# Surrogate-model predictions

Ca6S2N (P4/mmm), (001) slab by ML-r²SCAN → surface energy σ 0.50 J m⁻²
Mg2PdPt9 (C2/c) by ML-r²SCAN → bulk modulus B 219 GPa